ML estimates for possibly hypothetical materials (not calculations):

compound	theory	interfacial energy per unit area (γ_int) [J/m²]
PtIn2 on InAs(001)	ML-r2SCAN	0.90
6H-SiC(000-1) with a TaRu overlayer	ML-r2SCAN	1.21
Ge(110) with a HfZn2 overlayer	ML-r2SCAN	0.50
LaPd3 on In2AsP(001)	ML-r2SCAN	-0.07
ZnO(000-1) with an OsO2 overlayer	ML-r2SCAN	0.99
InGaP2(110) with a La3Sn7 overlayer	ML-r2SCAN	0.06
InAs(110) with a NbPd3 overlayer	ML-r2SCAN	0.51
4H-SiC(000-1) with a ScRh overlayer	ML-r2SCAN	1.70
GaN(000-1) with an ErGa3 overlayer	ML-r2SCAN	0.77
ZnO(10-10) with a TaRh3 overlayer	ML-r2SCAN	1.63
Ge(110) with an YNi3 overlayer	ML-r2SCAN	-0.34
ZnO(0001) with a GdSi overlayer	ML-r2SCAN	-4.18
InGaP2(001) with a TiCu2Al overlayer	ML-r2SCAN	0.49
Cd2SeTe(110) with a Pd2B overlayer	ML-r2SCAN	0.60
Si(111) with a Ni2P overlayer	ML-r2SCAN	0.34
AuZn on O-terminated diamond(001)	ML-r2SCAN	-1.97
CuAl2 on Ge(111)	ML-r2SCAN	0.79
Nb3Au2 on ZnO(0001)	ML-r2SCAN	-0.88
O-terminated diamond(001) with a Sc3FeC4 overlayer	ML-r2SCAN	-4.94
c-BN(001) with a FeGe overlayer	ML-r2SCAN	4.43
InAlP2(001) with a MgIn overlayer	ML-r2SCAN	0.16
3C-SiC(001) with a Lu3Si5 overlayer	ML-r2SCAN	1.72
Si(001) with an Y5Sn3 overlayer, with Zn segregated at the interface	ML-r2SCAN	0.12
BAs(110) with a Ti2AlN overlayer	ML-r2SCAN	-0.39
AlAs(001) with a NbGe2 overlayer	ML-r2SCAN	1.32
c-BN(110) with a RuAl overlayer	ML-r2SCAN	3.82
O-terminated diamond(001) with a MnPt3 overlayer	ML-r2SCAN	0.00
4H-SiC(000-1) with a ReB2 overlayer	ML-r2SCAN	2.61
AlN(10-10) with a Sc3Si5 overlayer	ML-r2SCAN	1.39
Ni2In3 on Si(001)	ML-r2SCAN	0.75
Ta2C on AlN(0001)	ML-r2SCAN	1.86
AlGaN2(0001) with a Nb3Ir overlayer	ML-r2SCAN	1.06